Neural-network predictions for materials that may not exist (not simulated directly).

We ran ML-r2SCAN+rVV10 on AgGa₁₅Bi₈N₈ (C2) and found that its average volume per atom is 20 Å³/atom.
We ran ML-r2SCAN meta-GGA on strontium sulfate (Pbcn) and found that its vibrational free energy at 50 K is 87 meV atom⁻¹.